# Surrogate-model predictions for materials that may not exist

Q: What does ML-r2SCAN+rVV10 with HSE06 band edges give for tetragonal ZnF2(110) on top of hexagonal Al5C3N(0001), fit 2?
A: The ΔEv (ZnF2 relative to Al5C3N) is -4.64 eV.

Task: estimate the ML-HSE result for the (012) surface of CsCu5S3 (Pmma) (from the bulk band edges).
Answer: valence band maximum below the vacuum level 4.37 eV

Q: What does ML-r²SCAN give for non-crystalline Zr-La-Si-O-N (cation ratio Zr:La:Si = 65:22:13, N/(N+O) = 0.3) (remark: a learned potential made the glass)?
A: The static k value is 24.3.

Task: estimate the ML-r²SCAN result for the (11-20) Mg8VIrAu surface (R-3m).
Answer: workfunction 3.44 eV

Task: estimate the ML-r2SCAN+rVV10 result for non-crystalline Al0.68Y0.18In0.11W0.03Ox (remark: a learned potential made the glass).
Answer: dens. 4.22 g/cc

Q: What does ML-r2SCAN+rVV10 with HSE06 band edges give for 1L Bi2Se3 on a ZrSiS electrode (remark: this method failed a lab check)?
A: The electron injection barrier is -0.51 eV.

Q: What does ML-r2SCAN, quasi-harmonic to first order give for boron subarsenide (B6As)?
A: The direction-averaged linear expansion coefficient αL(300 K) computed with the r2SCAN functional is 3.1 10⁻⁶/K.

Task: estimate the ML-r2SCAN+rVV10 result for Ru(0001)/MoSi2(110) (remark: this method failed a lab check).
Answer: interfacial work of separation 5.06 J m⁻²

Q: What does ML-r2SCAN with HSE06 band edges give for a Re/Si(111) Schottky contact (remark: this method failed a lab check)?
A: The electron injection barrier is 0.53 eV.

Task: estimate the ML-r2SCAN with HSE06 band edges result for a Ta5Si3/In2AsP(110) Schottky contact (remark: this method failed a lab check).
Answer: electron injection barrier -0.10 eV

Q: What does ML-HSE give for RbLi6BiO6 (P-1)?
A: The high-frequency relative permittivity is 3.25.

Q: What does ML-HSE06 + spin-orbit coupling give for the Ga0.375Al0.625As/Ga0.5625Al0.4375As interface, pseudomorphic on Al0.375Ga0.625P(001) (remark: this method failed a lab check)?
A: The ΔEv (Al0.625Ga0.375As relative to Al0.4375Ga0.5625As) is -0.11 eV.